ML estimates for possibly hypothetical materials

| formula | space group | theory | remark | estimated bandgap [eV] |
|---|---|---|---|---|
| MgSb2S4 | C2/m, #12 | ML-HSE06 | - | 2.05 |
| HfTlI4F2 | C2, #5 | ML-HSE06 | - | 1.52 |
| PdNiTa4Tm4Se16 | Cm, #8 | ML-HSE06 | 4f levels left out | 0.58 |
| Cs2CI | I-42d, #122 | ML-HSE06 | - | 3.99 |
| CsS2AtO8 | C2/m | ML-DD-r2SCANH with spin-orbit coupling | - | 5.89 |
| Np2Sm3O9 | P-1, #2 | ML-HSE06 | 4f levels left out | 2.45 |
| Au3GdLa2O12 | R-3, #148 | ML-HSE06 | - | 3.40 |
| Pa3Na2KSb6 | P21, #4 | ML-HSE06 | - | 1.04 |
| Pt2Mg5Sr | Immm, #71 | ML-HSE06 | - | 0.00 |
| KCsGe6As6 | Fd-3m, #227 | ML-HSE06 | - | 1.19 |
| La8CSe4Sn3 | R-3m, #166 | ML-HSE06 | - | 0.00 |
| Rb4TiTeSe3 | P21 | ML-HSE06 | - | 2.74 |
| Sr4Ca3As4Pd5 | P-6m2 | ML-HSE06 | - | 0.00 |
| Cu2KSe2 | P-3m1, #164 | ML-HSE06 | - | 0.00 |
| NiGa35N36 | P3m1 | an ML model of an optimally tuned hybrid | - | 1.95 |
| Cu6Fe3In17 | P4/mmm, #123 | ML-HSE06 | - | 0.00 |
| Cd6MnCl15 | Im-3m, #229 | ML-HSE06 | - | 0.16 |
| rhombohedral silver tantalate | R3c, #161 | ML-HSE06 | - | 3.56 |
| PbKOF | F-43m, #216 | ML-HSE06 | - | 3.47 |
| NdBaNaSi3O9 | P212121, #19 | ML-HSE06 | 4f levels left out | 6.57 |
| ZnVO5As | P2/m, #10 | ML-DD-RSH-CAM with spin-orbit coupling | - | 4.41 |
| Bi4NO7Cl3 | Immm, #71 | ML-HSE06 | - | 3.53 |
| Sn2OIF | P21/c | ML-HSE06 | - | 2.56 |
| K3AlP2 | Ibam | ML-HSE06 | - | 1.80 |
| ThMgNa2F8 | C2, #5 | ML-HSE06 | - | 9.12 |
| CaBa2As2 | R-3m | ML-GW (G0W0 from HSE06) | - | 1.39 |
| K2SbAs | P21/c | ML-HSE06 | - | 1.16 |
| Nb13HfK2CsO36 | C2/m, #12 | ML-HSE06 | - | 3.73 |
| gallium antimonate (GaSbO4) | P21212, #18 | ML-HSE06 | - | 3.27 |
| GaAgCaF6 | P31, #144 | ML-HSE06 | - | 4.79 |
| PtCo3Te8 | C2/m, #12 | ML-HSE06 | - | 0.00 |
| ZnRbSi4Se3Cl | C2, #5 | ML-HSE06 | - | 1.88 |